Source of all values: a machine-learned model estimating the named method's output, not calculations or measurements. Some random noise has been added.

Method: ML-predicted r2SCAN+rVV10; property: work of separation; structure: VN(110) (rock salt structure) coated with Ir(001), with N impurities at 6.3e14 cm⁻² at the boundary (remark: this method has passed no lab check, and failed one on pairs that react); value: 2.74 J/m².
Applied to Co(0001) deposited over 12.7 atoms of N per square nanometre on rock salt-type LiF(001) (remark: not checked against measurements), ML-predicted r2SCAN gives the work of adhesion (energy per area to part the interface into relaxed surfaces, leaving the impurity where the energy is lower) as 0.27 J/m2.
ML-predicted r2SCAN+rVV10 work of separation (relaxed, with the impurity staying on whichever surface gives the lower energy) for VSi-ended A15-type V3Si(001) coated with Al3Sc(111), with H at a coverage of 2/3 ML at the boundary (remark: this method has passed no lab check, and failed one on pairs that react): about 2.2 J/m².
Based on ML-predicted r2SCAN+rVV10, the relaxed work of separation for Al-ended Ti2AlC(0001) (211 MAX structure) coated with Pb(111), with an amount of C equivalent to 0.71 ML at the boundary (remark: this method has passed no lab check, and failed one on pairs that react) is estimated at 0.6 J/m².
The relaxed separation energy per unit area obtained with ML-predicted r2SCAN+rVV10 for Ag(111)/HfO2(111) (baddeleyite structure) with 4.1e14 F atoms per square centimetre between film and substrate (remark: this method failed a lab check: a work of adhesion's change between two substrates) is 1.5 J/m².
ML-predicted r2SCAN+rVV10 puts the work of separation for Os(0001) bonded to CaF2(111) (fluorite structure) with 7.9e14 atoms/cm² of B in between (remark: this method failed a lab check: a work of adhesion's change between two substrates) at about 0.6 J/m2.
We report the ML-predicted r2SCAN work of separation for the Pd(001)/Pd-ended PdCoO2(0001) (delafossite structure) junction incorporating an amount of Zr equivalent to 0.45 ML (remark: not checked against measurements) as 3.4 J/m2.
Estimated film-substrate work of separation (including relaxation, with the impurity remaining on the surface where it is more stable) for Ag(001) on rock salt-type TiC(001) with 2.7 Cr atoms per square nanometre where the two meet (remark: this method has passed no lab check, and failed one on pairs that react) (ML-predicted r2SCAN+rVV10): 1.5 J/m².
If ML-predicted r2SCAN+rVV10 is used for Ir(001) in contact with Pd2Si(0001) (Fe2P structure) across an interface containing 0.87 ML of C (remark: this method has passed no lab check, and failed one on pairs that react), the resulting separation energy per unit area (after relaxation, impurity kept on the side that minimizes the energy) is about 2.70 J/m2.
Going by ML-predicted r2SCAN, the interfacial work of separation (both surfaces relaxed, impurity retained by the one that binds it more strongly) for a layer of Pb(111) on a substrate of V-ended V2AlC(0001) (211 MAX structure) with N at an areal density of 10.7 nm^-2 sandwiched between them (remark: not checked against measurements) should be 0.7 J/m².
Using ML-predicted r2SCAN+rVV10, we find that the film-substrate work of separation (including relaxation, with the impurity remaining on the surface where it is more stable) for Ag(001) in contact with Ti-ended 211 MAX-type Ti2SC(0001) across an interface containing 11.9 atoms of B per square nanometre (remark: this method has passed no lab check, and failed one on pairs that react) is about 2.7 J/m2.
For a system consisting of In(101) on C40-type NbSi2(0001) with 10.1 F atoms per square nanometre between them (remark: not checked against measurements), the ML-predicted r2SCAN relaxed film-substrate work of separation is 0.61 J/m².
ML-predicted r2SCAN+rVV10 predicts the work of separation for the Cr(110)/lithium niobate-type LiTaO3(10-10) interface after the addition of S at 0.54 monolayer coverage (remark: this method failed a lab check: a work of adhesion's change between two substrates) to be about 0.3 J/m².
Entry for Ir(001) in contact with Bi2O3(010) (bismite structure) across an interface containing Cl impurities at 9.9e14 cm⁻² (remark: this method failed a lab check: a work of adhesion's change between two substrates): ML-predicted r2SCAN+rVV10 relaxed separation energy per unit area = 0.3 J/m2.
The ML-predicted r2SCAN+rVV10 prediction for the relaxed separation work (lower of the values for leaving the impurity on the film or on the substrate) of Pt(001) on WO3(001) (monoclinic tungsten trioxide structure) with an amount of N equivalent to 2/3 ML between them (remark: this method failed a lab check: a work of adhesion's change between two substrates) is 0.3 J/m2.
Here the impurity-modified work of separation for corundum-type In2O3(01-12) covered first with an amount of Mn equivalent to 0.81 ML and then with Cu(111) (remark: this method failed a lab check: a work of adhesion's change between two substrates) is given by ML-predicted r2SCAN+rVV10 as 2.4 J/m2.
For the Pd(001)/delafossite-type PdCoO2(01-12) junction incorporating H impurities at 1.3e15 cm⁻² (remark: not checked against measurements), we find the ML-predicted r2SCAN relaxed film-substrate work of separation to be about 0.90 J/m2.
